Machine-learning estimates, not calculations

V$_{8}$N(100)/hexagonal MoTe$_{2}$(0001) stack | ML-predicted r2SCAN+rVV10 (remark: this method failed a lab check: work of separation) | work of separation W$_{sep}$ 1.86 J/m2
Fd-3m PrPt2(100) on I41/a CaZnF4(001) | ML-predicted r2SCAN+rVV10 (remark: this method failed a lab check: work of separation) | work of separation W$_{sep}$ 1.67 J/m2
Bi$_{12}$GeO$_{20}$(100)/SrO(100) stack | ML-predicted r2SCAN+rVV10 | work of separation W$_{sep}$ 0.84 J/m2
W$_{2}$B(101)/AuZn(111) stack | ML-predicted r2SCAN+rVV10 | work of separation W$_{sep}$ 3.4 J/m2
MgPSe$_{3}$(0001)/MgO$_{2}$H$_{2}$(0001) stack | ML-predicted r2SCAN+rVV10 | work of separation W$_{sep}$ 0.23 J/m2
YSb(100)/HfC(100) stack | ML-predicted r2SCAN+rVV10 | work of separation W$_{sep}$ 1.02 J/m2
Nd$_{2}$O$_{2}$Te(103)/RuSe$_{2}$(100) stack | ML-predicted r2SCAN+rVV10 | work of separation W$_{sep}$ 0.88 J/m2
CaTi$_{2}$O$_{4}$(001)/Cu(110) stack | ML-predicted r2SCAN+rVV10 | work of separation W$_{sep}$ 1.64 J/m2
AlTi$_{4}$N$_{3}$(0001)/V(111) stack | ML-predicted r2SCAN+rVV10 | work of separation W$_{sep}$ 4.11 J/m2
Sc$_{2}$Se$_{3}$(001)/AlInN$_{2}$(100) [wurtzite (11-20)] stack | ML-predicted r2SCAN+rVV10 | work of separation W$_{sep}$ 0.87 J/m2
ScRh$_{3}$(100)/Fe$_{3}$Si(100) stack | ML-predicted r2SCAN+rVV10 | work of separation W$_{sep}$ 6.17 J/m2
ZrTe$_{2}$(0001)/WC(10$\bar{1}$0) stack | ML-predicted r2SCAN+rVV10 | work of separation W$_{sep}$ 0.49 J/m2
SrPd$_{2}$(100)/NbIr(110) stack | ML-predicted r2SCAN+rVV10 | work of separation W$_{sep}$ 3.53 J/m2
LaMg$_{2}$(111)/hexagonal MoTe$_{2}$(0001) stack | ML-predicted r2SCAN+rVV10 (remark: this method failed a lab check: work of separation) | work of separation W$_{sep}$ 1.14 J/m2
K$_{3}$Sb(0001)/Na$_{2}$S(111) stack | ML-predicted r2SCAN+rVV10 | work of separation W$_{sep}$ 0.31 J/m2
C2/m Ni3Sn4(001) on I4/mmm Sr2TiO4(001) | ML-predicted r2SCAN+rVV10 (remark: this method failed a lab check: work of separation) | work of separation W$_{sep}$ 0.83 J/m2
Ca(100)/ZrRu(100) stack | ML-predicted r2SCAN+rVV10 | work of separation W$_{sep}$ 2.74 J/m2
Rb$_{2}$PtS$_{2}$(011)/MoO$_{3}$(100) stack | ML-predicted r2SCAN+rVV10 | work of separation W$_{sep}$ 0.65 J/m2
Pnma TiB(001) on P4132 Ta3Al2C(100) | ML-predicted r2SCAN+rVV10 | work of separation W$_{sep}$ 4.61 J/m2
Nb$_{3}$Ge(111)/Dy(10$\bar{1}$1) stack | ML-predicted r2SCAN+rVV10 | work of separation W$_{sep}$ 3.05 J/m2
Ca(100)/RbDyS$_{2}$(10$\bar{1}$1) stack | ML-predicted r2SCAN+rVV10 (remark: this method failed a lab check: work of separation) | work of separation W$_{sep}$ 1.01 J/m2
Pt$_{3}$Ge$_{2}$(001)/MnPt(110) stack | ML-predicted r2SCAN+rVV10 | work of separation W$_{sep}$ 2.72 J/m2
MgAg(100)/YB$_{6}$(110) stack | ML-predicted r2SCAN+rVV10 | work of separation W$_{sep}$ 2.22 J/m2
HfW$_{2}$(100)/MgO(100) stack | ML-predicted r2SCAN+rVV10 (remark: this method failed a lab check: work of separation) | work of separation W$_{sep}$ 1.22 J/m2
hexagonal C(0001)/BaAl$_{2}$Te$_{4}$(100) stack | ML-predicted r2SCAN+rVV10 (remark: this method failed a lab check: work of separation) | work of separation W$_{sep}$ 0.19 J/m2
NbP(001)/La$_{2}$O$_{2}$S(0001) stack | ML-predicted r2SCAN+rVV10 (remark: this method failed a lab check: work of separation) | work of separation W$_{sep}$ 2.08 J/m2
hexagonal Co(10$\bar{1}$0)/Cu$_{2}$HgSiSe$_{4}$(110) stack | ML-predicted r2SCAN+rVV10 (remark: this method failed a lab check: work of separation) | work of separation W$_{sep}$ 1.58 J/m2
InF$_{3}$(01$\bar{1}$2)/TiS$_{2}$(0001) stack | ML-predicted r2SCAN+rVV10 | work of separation W$_{sep}$ 0.27 J/m2
Mo$_{5}$Si$_{3}$(101)/Ta$_{2}$N(10$\bar{1}$0) stack | ML-predicted r2SCAN+rVV10 | work of separation W$_{sep}$ 4.92 J/m2
ErMg(100)/ScGe(111) stack | ML-predicted r2SCAN+rVV10 | work of separation W$_{sep}$ 2.2 J/m2
Pmmn RuB2(110) on Cmcm SrSn(111) | ML-predicted r2SCAN+rVV10 | work of separation W$_{sep}$ 1.95 J/m2
LaZn$_{5}$(10$\bar{1}$0)/NdCd(100) stack | ML-predicted r2SCAN+rVV10 | work of separation W$_{sep}$ 2.48 J/m2